Estimates for ideal, clean interfaces

When MgAg (110) grown on CuMnAs (100) is calculated with estimated r2SCAN+rVV10, the work of separation W_sep is 1.8 J m⁻².
We ran estimated r2SCAN+rVV10 on TaSb2 (001) grown on ZrGe (010) and found that its work of separation W_sep is 2.94 J m⁻².
We ran estimated r2SCAN+rVV10 on TiC (100) grown on PtGeSe (010) (remark: this method failed a lab check: work of separation) and found that its work of separation W_sep is 0.83 J m⁻².
We ran estimated r2SCAN+rVV10 on Pbam Y4C5(110) on P4/mbm Nb3B2(111) and found that its work of separation W_sep is 3.33 J m⁻².
We ran estimated r2SCAN+rVV10 on I4/mcm CuAl2(110) on P42/mnm SnO2(101) (remark: this method failed a lab check: work of separation) and found that its work of separation W_sep is 3.57 J m⁻².
When a film of Pd (001) on IrSi (011) is calculated with estimated r2SCAN+rVV10 (remark: this method has passed no lab check, and failed one on pairs that react), the work of separation W_sep is 3.74 J m⁻².
When a film of Pd (001) on Mo2N (100) is calculated with estimated r2SCAN+rVV10 (remark: this method has passed no lab check, and failed one on pairs that react), the work of separation W_sep is 3.72 J m⁻².
When TiRe (100) grown on BaPdS2 (110) is calculated with estimated r2SCAN+rVV10 (remark: this method failed a lab check: work of separation), the work of separation W_sep is 3.29 J m⁻².